Estimates, from a fitted model

For each compound: ML-estimated highest phonon frequency [meV]; ML-estimated room-temperature thermal conductivity [W/m·K]; ML-estimated volume per atom [Å³/atom]
Ti6Mn3ZnS19 | 49.6, 2.3, 19.28
CuC | 160, 20, 11.73
Sr4AsW2N7 | 126, 2.4, 16.44
LiTaSi3O9 | 145, 2.9, 12.67
PtCu3Sn4O12 | 87.9, 4.7, 11.25
Mn4V2O9 | 104, 2.9, 12.00
Zr3CdIr2Se10 | 32.5, 1.5, 23.3
InTe2Pb | 13.8, 0.71, 32.3